A fitted model's guesses for possibly hypothetical materials:

| crystal | symmetry | method | r2SCAN plasma frequency [eV] |
|---|---|---|---|
| TbZr3TiNiPt8 | No. 113 | ML-DFT-r2SCAN | 3.40 |